Estimated by a model fitted to DFT

- sodium (100) (Im-3m) on top of iron (110) (Im-3m): ML-estimated r2SCAN+rVV10 ideal work of separation (W_sep) 1.4 J/m2
- tantalum (110) (Im-3m) on top of Pd20Te7 (11-20) (R-3): ML-estimated r2SCAN+rVV10 ideal work of separation (W_sep) 4.13 J/m2
- BaMoO3 (110) (Pm-3m) on top of LaPd3 (100) (Pm-3m): ML-estimated r2SCAN+rVV10 ideal work of separation (W_sep) 1.51 J/m2
- lanthanum ferrite (110) (Pnma) on top of SrGa4O7 (100) (C2/c): ML-estimated r2SCAN+rVV10 ideal work of separation (W_sep) 2.2 J/m2
- Zr3O (10-11) (R-3c) on top of zirconium dihydride (101) (I4/mmm): ML-estimated r2SCAN+rVV10 ideal work of separation (W_sep) 2.37 J/m2
- zirconium (10-11) (P63/mmc) on top of Ti6Ge5 (110) (Ibam): ML-estimated r2SCAN+rVV10 ideal work of separation (W_sep) 3.86 J/m2
- cobalt chromite (100) (Fd-3m) on top of silicon diselenide (010) (Ibam): ML-estimated r2SCAN+rVV10 ideal work of separation (W_sep) 0.47 J/m2
- vanadium (110) coating on N-terminated ditantalum nitride (11−21): ML-estimated r2SCAN+rVV10 (remark: this method has passed no lab check, and failed one on pairs that react) separation work 4.51 J/m2
- gold (110) (Fm-3m) on top of AuZn (110) (Pm-3m): ML-estimated r2SCAN+rVV10 ideal work of separation (W_sep) 2.37 J/m2
- tantalum carbide (100) (Fm-3m) on top of cobalt digermanide (110) (Cmce): ML-estimated r2SCAN+rVV10 ideal work of separation (W_sep) 2.35 J/m2
- strontium hafnate (010) (Pnma) on top of calcium zirconate (010) (Pnma): ML-estimated r2SCAN+rVV10 ideal work of separation (W_sep) 3.07 J/m2
- P-3m1 Nd2O2Se(0001) on I4/mmm Bi2O2Se(112): ML-estimated r2SCAN+rVV10 ideal work of separation (W_sep) 0.76 J/m2
- Sc3InN (100) (Pm-3m) on top of beryllium oxide (10-10) (P63mc): ML-estimated r2SCAN+rVV10 (remark: this method failed a lab check: work of separation) ideal work of separation (W_sep) 1.49 J/m2
- Ir3Ge7 (110) (Im-3m) on top of iridium oxide (100) (P42/mnm): ML-estimated r2SCAN+rVV10 ideal work of separation (W_sep) 2.42 J/m2
- aluminum (111) (Fm-3m) on top of thorium(IV) nitride (0001) (R-3m): ML-estimated r2SCAN+rVV10 (remark: this method failed a lab check: work of separation) ideal work of separation (W_sep) 1.38 J/m2
- Ru4Si3 (001) (Pnma) on top of nickel (111) (Fm-3m): ML-estimated r2SCAN+rVV10 ideal work of separation (W_sep) 3.99 J/m2
- ruthenium aluminide (110) coating on tantalum hemicarbide (0001): ML-estimated r2SCAN+rVV10 (remark: this method has passed no lab check, and failed one on pairs that react) separation work 5.31 J/m2
- PtTe (0001) (R-3m) on top of lutetium nitride (100) (Fm-3m): ML-estimated r2SCAN+rVV10 (remark: this method failed a lab check: work of separation) ideal work of separation (W_sep) 0.97 J/m2
- Pm-3m MgAg(110) on F-43m CdTe(111)B: ML-estimated r2SCAN+rVV10 (remark: this method failed a lab check: work of separation) ideal work of separation (W_sep) 0.83 J/m2
- CoPt (001) (P4/mmm) on top of scandium monogermanide (111) (Cmcm): ML-estimated r2SCAN+rVV10 ideal work of separation (W_sep) 3.83 J/m2
- zirconium (0001) coating on Ti-terminated titanium silicon carbide (0001): ML-estimated r2SCAN+rVV10 (remark: this method has passed no lab check, and failed one on pairs that react) separation work 3.93 J/m2
- NiMnSb (110) (F-43m) on top of Ba2NF (10-14) (R-3m): ML-estimated r2SCAN+rVV10 (remark: this method failed a lab check: work of separation) ideal work of separation (W_sep) 1.32 J/m2
- hafnium monosilicide (210) (Pnma) on top of YZn (100) (Pm-3m): ML-estimated r2SCAN+rVV10 ideal work of separation (W_sep) 2.51 J/m2
- ScRh3 (100) (Pm-3m) on top of calcium iodide (0001) (P-3m1): ML-estimated r2SCAN+rVV10 (remark: this method failed a lab check: work of separation) ideal work of separation (W_sep) 0.63 J/m2